Properties predicted by machine learning:

Within an ML model of a dielectric-dependent hybrid + SOC, Ba0.5Pb0.5Hf0.25Ti0.75O3/K0.5Ag0.5NbO3 on SrSn0.5Ti0.5O3(001) (remark: this method failed a lab check) is found to have an electron barrier from Ba0.5Pb0.5Hf0.25Ti0.75O3 into K0.5Ag0.5NbO3 of -0.33 eV.
Within ML-r2SCAN+rVV10, HfZrO4(102) (P21) [ferroelectric hafnia (210)] with a Sr2NBr(0001) (R-3m) overlayer (remark: this method failed a lab check) is found to have an ideal work of separation (W_sep) of 0.50 J/m2.